Surrogate-model predictions

Compound & Functional & Remark & Ideal work of separation [J/m2] \\
\hline
Pb(001)/TiSi2(010) (C54 type) & ML-r2SCAN+rVV10 & this method has passed no lab check, and failed one on pairs that react & 1.2 \\
rhombohedral BaSiF6(10-10)/cubic MnS(100) stack & ML-r2SCAN+rVV10 & - & 0.4 \\
Pbam Y4C5(100) on Fm-3m Co2MnSi(110) & ML-r2SCAN+rVV10 & - & 2 \\
Mo(110)/B-terminated aluminium diboride-type YB2(0001) & ML-r2SCAN+rVV10 & this method has passed no lab check, and failed one on pairs that react & 6.3 \\